These calculated values have been blurred a little, so none is exact.

The predicted Schottky barrier Φ_n for the 6H-SiC(0001)/YTe interface (remark: this method failed its lab check), using approximate r2SCAN with HSE06 band edges, is 0.2 eV.
For the α-silicon nitride-structured Si₃N₄(0001)/Ir(111) interface, approximate r2SCAN+rVV10 with HSE06 band edges gives the Schottky barrier Φ_n as about 3.96 eV.
At the approximate r2SCAN with HSE06 band edges level, the Schottky barrier Φ_n for the GaAs(001)/WB₂ interface (remark: this method failed its lab check) is 0.42 eV.
Q: What is the approximate r2SCAN+rVV10 with HSE06 band edges Schottky barrier Φ_n for a Fm-3m TiN(100)/I-42d CuBSe₂(110) Schottky contact (remark: this method failed a lab check: a barrier's change between two metals on one substrate)? A: about 0.80 eV.
Note that the approximate r2SCAN with HSE06 band edges Schottky barrier Φ_n for the 6H-SiC(000-1)/VH₂ interface (remark: this method failed its lab check) is 0.26 eV.
If you need the Schottky barrier Φ_n for a Pm-3m FeNi₃(100)/Pnna GeAsSe(001) Schottky contact (remark: this method failed a lab check: a barrier's change between two metals on one substrate), approximate r2SCAN+rVV10 with HSE06 band edges gives about 1.43 eV.
Note that the approximate r2SCAN with HSE06 band edges Schottky barrier Φ_n for the Ge(110)/MgAg interface (remark: this method failed its lab check) is 0.8 eV.
In the approximate r2SCAN+rVV10 with HSE06 band edges description of Pm-3m FeRh(110) on Pm-3m ScF3(110) (remark: this method failed a lab check: a barrier's change between two metals on one substrate), the Schottky barrier Φ_n is 2.72 eV.
Evaluating the Schottky barrier Φ_n for a C2/m Ta₂Te₃(20-1)/I-42d AgInS₂(101) Schottky contact (remark: this method failed a lab check: a barrier's change between two metals on one substrate) with approximate r2SCAN+rVV10 with HSE06 band edges gives 0.6 eV.
The approximate r2SCAN with HSE06 band edges data give the Schottky barrier Φ_n for Pt3Sn on O-terminated diamond(001) (remark: this method failed its lab check) as about 1.57 eV.
In the case of the corundum-structured Al₂O₃(0001)/Ni(111) interface, the Schottky barrier Φ_n from approximate r2SCAN+rVV10 with HSE06 band edges is 4.82 eV.
Approximate r2SCAN with HSE06 band edges Schottky barrier Φ_n for the 6H-SiC(000-1)/NiGe interface (remark: this method failed its lab check): 1.67 eV.
The approximate r2SCAN with HSE06 band edges number for the Schottky barrier Φ_n of Pt3Pb on 4H-SiC(000-1) (remark: this method failed its lab check) is about 1.1 eV.
